According to ML-HSE06, triclinic Cl1 Cu1 F9 Hf1 K2 V1 (P1) has an estimated band gap of 2.50 eV.

According to ML-HSE06+SOC, the junction between CdSe₀.₈₇₅Te₀.₁₂₅ and GaSb, (001) orientation, at the in-plane lattice constant of InP (remark: this method failed a lab check) has a hole barrier from the first layer into the second of -1.33 eV.

At the ML-r2SCAN level, Sc5AuSb2 (Pbam) shows a plasma frequency of 1.95 eV.

At the ML-r2SCAN level, orthorhombic S5 Sn1 Y2 (Pbam) shows a static permittivity of 19.4.

According to ML-r2SCAN+rVV10, amorphous Al53Zr28B19 oxide (remark: a learned potential made the glass) has a formation energy of -3.22 eV/atom.

According to ML-r2SCAN with HSE06's shift, amorphous indium-tellurium-selenium (6 at.% In, 32 at.% Te and 62 at.% Se) (remark: a learned potential made the glass; this method failed a lab check) has an estimated Tauc gap of 0.86 eV.

According to ML-r2SCAN+rVV10 with HSE06 band edges, interstitial Pd in K2SeBr6 (P4/mnc) (in the growth that favours it most) (remark: further charges may be stable) has a formation energy with Fermi level in mid gap of 1.14 eV.

At the ML-r2SCAN level, a (011̄2) slab of rhombohedral F6 Ga1 Nb1 (R3̄) shows an ionization potential of 7.75 eV.

According to ML-HSE06+SOC, the junction between GaAs and In₀.₅Al₀.₅As₀.₄₃₇₅P₀.₅₆₂₅, (001) orientation, at the in-plane lattice constant of InP (remark: this method failed a lab check) has an electron barrier from the first layer into the second of 0.51 eV.

At the ML-r2SCAN level, the (101) surface of Tl3Ta3O10 (I41/amd) shows a surface energy of 0.79 J/m².

At the ML-PBEsol level, rhombohedral C2 Mo2 Th1 (R3̄m) shows a resistivity at 300 K of 30.9 μΩ cm.

According to ML-r2SCAN, a neutral Nb vacancy (V_Nb) in hexagonal C1 In1 Nb2 (P6₃/mmc) (Nb-rich) has a defect formation energy of 2.79 eV.